Estimates, from a fitted model

# ML-estimated electrical resistivity [μΩ·cm]; ML-estimated thermal conductivity [W/(cm K)]; ML-estimated formation enthalpy [eV/atom]
P2SrTa2 (space group I4/mmm): 102 0.107 -0.90
MgNd2Tl: 100 0.064 -0.38
BaCa3O: 53 0.154 -1.27
Hf0.2Ti0.8: 57 0.168 -0.02
Cu0.05Pd0.6Pt0.4Te2 (space group P-3m1): 55 0.151 -0.30
Ag2GdGe2 (space group I4/mmm): 30.4 0.256 -0.41
InS2Sc4: 78 0.091 -1.40
Mn4Ni2O (space group Fd-3m): 170 0.080 -0.57
V1.97H0.03C (space group Pbcn): 55 0.212 -0.52
NPt5Ta (space group P4/mmm): 59 0.145 -0.47
B2Hf3: 40.1 0.268 -0.66
CGa2Pd2Y: 80 0.122 -0.64
CCo2HoSn2: 79 0.100 -0.37
LaNi2O2Ag: 77 0.086 -1.53
As12Co4Eu (space group Im-3): 216 0.0418 -0.39
Dy3SiSr: 228 0.0110 -0.42